Approximate values from a learned model for materials that may not exist (not calculations).

| Compound | Symmetry | System | Theory | Solution energy E_sol (elemental solute reference) [eV] |
|---|---|---|---|---|
| fcc Cu | - | dilute solid solution of tungsten | ML-r2SCAN | 2.58 |
| fcc Pd | - | dilute solid solution of copper | ML-r2SCAN | -0.19 |
| Ti | P6_3/mmc | dilute solid solution of zirconium | ML-r2SCAN | 0.32 |